formula  symmetry  case  method  remark  result
NbIr3 on β-Ga2O3(100)  -  -  ML-DFT-r2SCAN  -  interface energy 2.10 J/m²
Cr  Im-3m  dilute Ag solute  ML-DFT-r2SCAN  -  heat of solution from its element 1.91 eV
InSi2Bi(102) surface  #59  -  ML-RPBE  -  work function 4.09 eV
Ag(100)–single-layer WS2 interface  -  -  ML-r2SCAN+rVV10 with HSE06 band edges  this method failed a lab check  electron barrier 0.49 eV
Sc2O6Se  #15  oxygen self-interstitial  ML-r2SCAN with HSE06 band edges  further charges may be stable  transition level above valence band (+1/0) 1.44 eV
NaNdMg6S8  Immm  -  ML-DFT-HSE06  -  formation energy -1.62 eV/atom
BiGaBa2Sb  #59  -  ML-r2SCAN+rVV10  -  estimated band gap 0.00 eV
Ag2BaGeSe4  #23  iron-on-germanium substitution, in the growth regime where the defect forms most readily  ML-r2SCAN+rVV10 with HSE06 band edges  further charges may be stable  formation energy with Fermi level in mid gap -0.31 eV
ThCaSb2  #174  antimony monovacancy, in the growth regime where the defect forms most readily  ML-r2SCAN+rVV10 with HSE06 band edges  further charges may be stable  formation energy with Fermi level in mid gap 0.80 eV
LaxBi1−xScO3 (x = 0.5)/Ba0.5Pb0.5Sn0.5Ti0.5O3, (001) orientation, at the in-plane lattice constant of PbSnO3  -  -  an ML model of a dielectric-dependent hybrid with spin–orbit coupling  this method failed a lab check  hole barrier from the first layer into the second 0.41 eV
Bi3Fe9Se4S2  #63  -  ML-DFT-r2SCAN  without LO-TO splitting  highest zone-center phonon 370 cm-1
rhombohedral perovskite-structured LaAlO3(10−10) covered by Bi(0001)  -  -  ML-r2SCAN+rVV10 with HSE06 band edges  -  electron barrier 2.05 eV
a-SiO2/(Yb,Ti)Ox/a-HfO2 (Yb:Ti = 75:25 in the interlayer)  -  -  ML-DFT-r2SCAN  a learned potential made the glass; this method failed a lab check; the HfO2 is largely crystalline  threshold shift -0.153 V
Sn2Zn2OsCs2H10  #12  -  ML-DD-RSH-CAM with spin-orbit coupling  -  estimated band gap 3.46 eV
P63/mmc Hf(10-11) on R3m ZrCl2(0001)  -  -  ML-r2SCAN+rVV10 with HSE06 band edges  this method failed a lab check  electron barrier 0.65 eV
TcSc on amorphous ZrO2  -  -  ML-DFT-r2SCAN  a learned potential made the glass; this method failed a lab check  effective work function 3.62 eV
NaLi2Sr2GaAs2Se2  P21/c  neutral Se vacancy, Se-rich  ML-r2SCAN+rVV10  -  formation energy 5.17 eV
Ca0.5Pb0.5HfO3/SrZr0.75Hf0.25O3 on Sr0.5Pb0.5SnO3(001)  -  -  an ML model of a dielectric-dependent hybrid with spin–orbit coupling  this method failed a lab check  hole barrier from the first layer into the second 1.46 eV
ordered Sr0.5Ca0.5TiAu2  #107  -  ML-DFT-r2SCAN  -  shear modulus 29.5 GPa
ZrRh2Pt  P4/mmm  (110) surface  ML-DFT-r2SCAN  -  surface energy 2.53 J/m2
BaAl2O4  P21/c  -  ML-DFT-r2SCAN  -  shear modulus 43.7 GPa
CsNaB10O14(OH)4  Pc  -  ML-DFT-r2SCAN  -  shear modulus 19.7 GPa
amorphous Hf0.42La0.34Y0.24O0.284N0.951  -  -  ML-r2SCAN with HSE06's shift  a learned potential made the glass; this method failed a lab check  estimated Tauc gap 2.79 eV
amorphous Si0.78Y0.18Sr0.04O1.075N0.53  -  -  ML-DFT-HSE06  a learned potential made the glass  estimated gap with tail states 4.55 eV